Q: What does ML-DFT-r2SCAN give for HfZr7B2N2 (P-4m2)?
A: The net magnetization is 0.000 μ_B/atom.